A fitted model's guesses

We ran ML-GW (G₀W₀@r2SCAN) on Na2Cu3O4 [C2/m] and found that its predicted band-gap energy is 1.8 eV.